Q: What does ML-r2SCAN+rVV10 give for the (001) Na1 Te4 Tl1 Zn2 surface [I-42m]?
A: The ionization potential (IP) is 5.34 eV.